| Formula | Space group | Case | Method | Remark | Result |
|---|---|---|---|---|---|
| Sr$_{4}$CuO$_{5}$ | P2/m, No. 10 | - | ML-r2SCAN and r2SCAN+rVV10 | - | static permittivity 14 |
| BaNb4O11 | P6322 | O vacancy, in the growth that favours it most | ML-r2SCAN with HSE06 band edges | further charges may be stable | formation energy with Fermi level in mid gap -1.4 eV |
| C$_{9}$H$_{4}$ClErN$_{2}$O$_{8}$ | P-1, No. 2 | - | ML-r2SCAN+rVV10 | - | hole mass 12 m_e |
| MnAlO3(OH) | Pm | (001) surface | ML-DFT (r2SCAN) | - | ionization energy 5.4 eV |
| Ba2YPaO6 | P21/c | (010) surface, from the bulk band edges | ML-DFT (r2SCAN) | - | ionization energy 5.7 eV |
| Ba$_{0.5}$Sr$_{0.5}$Hf$_{0.25}$Sn$_{0.75}$O$_{3}$/KTaO$_{3}$ heterojunction on a (001) SrTiO$_{3}$ substrate | - | - | an ML model of a dielectric-dependent hybrid + SOC | this method failed a lab check | electron barrier from the first layer into the second -1.3 eV |
| InGaSb$_{2}$–amorphous Al$_{0.5}$Ge$_{0.5}$O$_{1.27}$N$_{0.32}$ interface | - | - | ML-r2SCAN with hybrid band edges | a learned potential made the glass; this method failed a lab check | electron barrier 2.0 eV |
| NiLu$_{2}$O$_{4}$ | P2/m, No. 10 | - | ML-hybrid DFT (HSE06) | - | static permittivity 17 |
| ZrPdSn$_{4}$ | F-43m, No. 216 | - | ML-DFT (r2SCAN) | - | plasma frequency 3.4 eV |
| La$_{2}$Rh$_{4}$InSn$_{3}$ | P-4m2, No. 115 | - | ML-DFT (r2SCAN) | - | energy of formation -0.8 eV/atom |
| CoAl (110) on top of AlF$_{3}$ (01−12) (rhombohedral trifluoride structure) | - | - | ML-r2SCAN+rVV10 | this method failed a lab check | work of separation 0.4 J/m² |
| B6P | R-3m | - | ML-hybrid DFT (HSE06) | - | electronic permittivity 6.9 |
| GaPd$_{2}$Te$_{6}$ | C2/m, No. 12 | - | ML-hybrid DFT (HSE06) | - | estimated band gap 0.0 eV |
| PbB$_{2}$P$_{4}$O$_{11}$ | C2, No. 5 | (10-1) surface plane | ML-DFT (r2SCAN) | - | ionization energy 6.7 eV |
| Pt$_{3}$Sn (111)/monolayer Bi$_{2}$Se$_{3}$ | - | - | ML-r2SCAN+rVV10 with HSE06 band edges | this method failed a lab check | electron barrier -0.5 eV |
| crystalline HfTiC$_{2}$ in contact with amorphous HfO$_{2}$, with 2 O/nm² at the interface | - | - | ML-DFT (r2SCAN) | a learned potential made the glass; this method failed a lab check | effective work function 3.8 eV |
| VNi$_{2}$Pd | Cm, No. 8 | - | ML-DFT (r2SCAN) | - | plasma frequency 3.1 eV |
| orthorhombic Ru$_{2}$Si$_{3}$ | - | Ga$_{Si}$ center, under the most favorable growth conditions for the defect | ML-r2SCAN with HSE06 band edges | further charges may be stable | formation energy with Fermi level in mid gap 0.1 eV |
| Be$_{2}$VN$_{3}$ | Cmc2$_{1}$, No. 36 | Va$_{N}$ center | ML-hybrid DFT (HSE06) | further charges may be stable | transition level above valence band (+1/0) 2.0 eV |
| BaNa2CeP2Se10 | P1 | - | ML-r2SCAN+rVV10 | - | estimated band gap 0.7 eV |
| LuCuZnSe$_{3}$ | R3m, No. 160 | (0001) surface plane | an ML model of the study of adsorption in HSE06+D4 (starting from r2SCAN's structures) | - | adsorption energy of CO by HSE06+D4 -0.7 eV |
| ONbPd$_{6}$ | P4/mmm, No. 123 | (112) surface plane | ML-DFT (r2SCAN) | - | work function 4.9 eV |
| Hg$_{0.5625}$Cd$_{0.4375}$Se/Hg$_{0.0625}$Cd$_{0.9375}$Se heterojunction on a (110) GaSb substrate | - | - | ML-HSE06 + SOC | this method failed a lab check | hole barrier from the first layer into the second 0.3 eV |
| YTa3Al4O12 | Im-3 | - | ML-r2SCAN+U | - | bulk modulus 246 GPa |